Rough figures, taken from calculations and perturbed at random

{"compound": "quartz-type GeO2", "system": "Hf in place of one Ge atom paired with a N_O substitution", "method": "approximate HSE06", "neutral complex dissociation energy [eV]": -0.83}
{"compound": "alpha-SnO", "space_group": "P4/nmm", "system": "complex of Na in place of one Sn atom and a Na atom occupying a Sn site", "method": "approximate HSE06", "binding energy (positive if they attract) (between neutral defects) [eV]": 0.03}